Task: estimate the ML-HSE06 result for strontium-site lithium (LiSr) in BaSrAg2Te2F2 (space group P4mm, #99) (remark: further charges may be stable).
Answer: transition level above valence band (0/-1) 0.03 eV

Q: What does ML-r2SCAN+rVV10 with HSE06 band edges give for sulfur-site oxygen (OS) in Rh2S3 (space group Pbcn, #60) (remark: further charges may be stable)?
A: The transition level above valence band (0/-1) is 1.12 eV.

Q: What does ML-r2SCAN with HSE06 band edges give for tellurium-site fluorine (FTe) in CuMg2InTe4 (space group I-42m, #121) (remark: further charges may be stable)?
A: The transition level above valence band (0/-1) is 1.04 eV.

Q: What does ML-r2SCAN with HSE06 band edges give for Ti on Zr's site in Sr6ZrO8 (space group Fm-3m) (remark: further charges may be stable)?
A: The transition level above valence band (0/-1) is 4.77 eV.

Q: What does ML-r2SCAN+rVV10 with HSE06 band edges give for strontium-site iron (FeSr) in Sr2HgP2 (space group R3m, #160) (remark: further charges may be stable)?
A: The transition level above valence band (0/-1) is 0.91 eV.

Q: What does ML-HSE06 give for selenium-site carbon (CSe) in HgGa4As4Se (space group R3m, #160) (remark: further charges may be stable)?
A: The transition level above valence band (0/-1) is 0.17 eV.

Q: What does ML-HSE06 give for tin-site aluminum (AlSn) in Ta2RuPtSn2 (space group I-42d, #122) (remark: further charges may be stable)?
A: The transition level above valence band (0/-1) is 0.02 eV.

Task: estimate the ML-HSE06 result for Li on Be's site in Be3N2 (space group C2) (remark: further charges may be stable).
Answer: transition level above valence band (0/-1) 0.47 eV